Within ML-r²SCAN+rVV10, BL VBr2 (remark: this method failed a lab check) is found to have a work of separation of 0.205 J/m². Within ML-HSE06 hybrid DFT, BaSeF6 (P2_1) is found to have a predicted band gap of 6.41 eV. RbNaSb2S4 (Cmce) was studied in ML-r²SCAN+rVV10, where its hole mass equals 1.00 m_e. Zr2(CN2)N2 (P-3m1) was studied in ML-HSE06 hybrid DFT, where its predicted band gap equals 3.24 eV.